Estimated by a model fitted to DFT

Formula & System & Method & Remark & Charge transition level (+2/0) below the conduction band minimum [eV] \\
\hline
argutite (GeO2) & Ti on the Ge site paired with a vacant O site & ML-predicted HSE06 & shallow levels aren't counted & 1.1 \\